Surrogate-model predictions

compound; space group; system; method; fixed-charge binding energy (q = +1) [eV]
InGaZnO4; P2/m; first-neighbour pair formed by one Nb atom in place of a host Ga atom and Zn on the Ga sublattice, an ordered alloy; estimated HSE06; 0.9